Output of a DFT surrogate for materials that may not exist (not calculations)

Pnma SrZrO3(010) on P63/mmc MoTe2(0001) by ML-r²SCAN+rVV10 => shortest distance across 3.2 Å
hexagonal Tc(0001)/orthorhombic Ba3P4(010) stack by ML-r²SCAN+rVV10 => shortest distance across 2.4 Å
Fm-3m Al(111) on Im-3m Mo(100) by ML-r²SCAN+rVV10 => shortest distance across 2.6 Å
rhombohedral Bi2Se3(0001)/cubic AlAs(110) stack by ML-r²SCAN+rVV10 => shortest distance across 2.7 Å
Fm-3m KBr(100) on R-3m Cs2O(0001) by ML-r²SCAN+rVV10 => shortest distance across 3.8 Å
hexagonal WSe2(0001)/tetragonal CsN3(100) stack by ML-r²SCAN+rVV10 => shortest distance across 3.3 Å
orthorhombic TiSi(001)/monoclinic TiS3(001) stack by ML-r²SCAN+rVV10 => shortest distance across 2.3 Å
rhombohedral CsICl2(11-20)/orthorhombic LaYO3(001) stack by ML-r²SCAN+rVV10 => shortest distance across 2.5 Å
P-1 HfZrO4(001) [baddeleyite (001)] on I4/mmm SnF4(001) by ML-r²SCAN+rVV10 => shortest distance across 2.2 Å
cubic SrTiO3(100)/tetragonal Sr4P2O(001) stack by ML-r²SCAN+rVV10 => shortest distance across 2.4 Å
monoclinic ZrS3(001)/orthorhombic Ba2ZnBi2(011) stack by ML-r²SCAN+rVV10 => shortest distance across 2.9 Å
Fm-3m LuS(100) on P42/mnm SnO2(100), fit 2 by ML-r²SCAN+rVV10 => shortest distance across 2.0 Å
I4/m Zr5Te4(110) on I4/mcm Cr5B3(112) by ML-r²SCAN+rVV10 => shortest distance across 2.4 Å
trigonal La2O2S(0001)/Pu2C3-type Y2C3(110) stack by ML-r²SCAN+rVV10 => shortest distance across 2.2 Å
monoclinic Cu2SiSe3(010)/tetragonal CaO2(001) stack by ML-r²SCAN+rVV10 => shortest distance across 1.7 Å
hexagonal AuSn(10-10)/tetragonal AgInSe2(110) stack by ML-r²SCAN+rVV10 => shortest distance across 2.6 Å
tetragonal RbN3(101)/cubic LaP(100) stack by ML-r²SCAN+rVV10 => shortest distance across 2.7 Å
rhombohedral PdCoO2(01-12)/tetragonal CuAu(110) stack by ML-r²SCAN+rVV10 => shortest distance across 2.0 Å
orthorhombic Ag2O3(010)/orthorhombic BiTi8O7(010) stack by ML-r²SCAN+rVV10 => shortest distance across 1.8 Å
P-43m Cu3NbSe4(110) on Fd-3m Si(100), fit 2 by ML-r²SCAN+rVV10 => shortest distance across 2.3 Å
orthorhombic ZrSi(010)/cubic BP(110) stack by ML-r²SCAN+rVV10 => shortest distance across 2.1 Å
cubic FeCo(110)/cubic SrO(100) stack by ML-r²SCAN+rVV10 => shortest distance across 2.1 Å
Cu3Au-type VIr3(111)/tetragonal Ba3TiS5(001) stack by ML-r²SCAN+rVV10 => shortest distance across 2.3 Å
trigonal TiSe2(0001)/spinel ZnCr2O4(111) stack by ML-r²SCAN+rVV10 => shortest distance across 2.4 Å
rhombohedral CaCO3(10-14)/tetragonal SnO(001) stack by ML-r²SCAN+rVV10 => shortest distance across 3.2 Å
monoclinic Y2Si2O7(110)/monoclinic BaBiO3(111) stack by ML-r²SCAN+rVV10 => shortest distance across 2.1 Å
Cmcm ScGe(010) on I-42m Cu2CdSnS4(103) by ML-r²SCAN+rVV10 => shortest distance across 2.4 Å
F-43m BAs(110) on R-3c FeBO3(10-14) by ML-r²SCAN+rVV10 => shortest distance across 1.4 Å
monoclinic Ni3Sn4(001)/cubic GaAs(100) stack, fit 2 by ML-r²SCAN+rVV10 => shortest distance across 2.3 Å
B1 NaH(100)/tetragonal GeO2(110) stack by ML-r²SCAN+rVV10 => shortest distance across 2.2 Å
I4/mmm NbPd3(001) on P4/mmm FePt(001) by ML-r²SCAN+rVV10 => shortest distance across 2.6 Å
orthorhombic ScAlO3(100)/cubic GaAs(110) stack, fit 2 by ML-r²SCAN+rVV10 => shortest distance across 1.9 Å